Estimates for ideal, clean interfaces

ML-predicted r2SCAN+rVV10 gives a film of cubic TbHg(110) on cubic CaF2(110) (remark: this method failed a lab check: work of separation) a W_sep of 1.1 J m⁻².
ML-predicted r2SCAN+rVV10 predicts that a film of cubic Al(111) on hexagonal Pt2Si3(0001) has a W_sep of 2.6 J m⁻².
ML-predicted r2SCAN+rVV10 gives R3m NiS(11-20) on Pbam Ru5Si3(010) a W_sep of 2.8 J m⁻².
ML-predicted r2SCAN+rVV10 predicts that a film of cubic KBr(100) on orthorhombic CaZrO3(010) has a W_sep of 0.4 J m⁻².
ML-predicted r2SCAN+rVV10 gives a film of cubic SrS(100) on orthorhombic Ag2SO4(001) a W_sep of 0.8 J m⁻².
ML-predicted r2SCAN+rVV10 gives a film of tetragonal SnO2(100) on cubic Li2Te(111) a W_sep of 0.7 J m⁻².
ML-predicted r2SCAN+rVV10 gives P63/mmc Ti3Al(10-10) on Fm-3m TiN(100) a W_sep of 3.2 J m⁻².
ML-predicted r2SCAN+rVV10 gives a film of hexagonal Zr(0001) on tetragonal Bi2O2Se(112) (remark: this method failed a lab check: work of separation) a W_sep of 4.3 J m⁻².
ML-predicted r2SCAN+rVV10 predicts that a film of orthorhombic AuSn4(010) on cubic LaPd3(100) has a W_sep of 2.8 J m⁻².
ML-predicted r2SCAN+rVV10 predicts that Pm-3m SrTl(100) on Pm-3m MgAu(111) has a W_sep of 1.9 J m⁻².
ML-predicted r2SCAN+rVV10 predicts that a film of orthorhombic CrB4(001) on rhombohedral Sr3P2O8(0001) (remark: this method failed a lab check: work of separation) has a W_sep of 1.2 J m⁻².
ML-predicted r2SCAN+rVV10 gives P63mc GaN(10-10) on Immm K2PtS2(011) a W_sep of 0.6 J m⁻².